Estimates, from a fitted model

Columns: ML-estimated volume per atom [Å³]; ML-estimated Debye temperature [K]; ML-estimated formation enthalpy per atom [eV/atom]
Ba3SiI1.99Br0.01 [Fddd]: 43 150 -1.37
Ta2Pd: 16.8 270 -0.22
Cu2K2O11Si4: 14.3 390 -2.52
TaCdCo2: 14.2 330 -0.13
Nd3Co5O12: 11.4 480 -2.29
NaTiH2S2O9 [P21/m]: 11.4 430 -1.86
Al4SiC3.96Ga0.04: 11.2 830 -0.27
Dy3SbO3: 18.7 290 -3.10
ErScO3: 12.2 510 -3.94
Nd4P5Na4O22: 12.5 470 -3.13
LuFe3Cl12: 25 180 -1.41
Li2Cr2B12O21: 9.0 780 -2.62
Ba0.91Ca0.09ZrO3: 14.6 540 -3.69
K2BiO: 30 170 -1.07
Ca2SmTaO6: 13.4 450 -3.48
CoCu: 11.5 390 0.07